## Br2 Cu2 O4 Sr3 (space group I4/mmm, tetragonal)
ML-r2SCAN+rVV10 results
atomic volume: 17 Å3/atom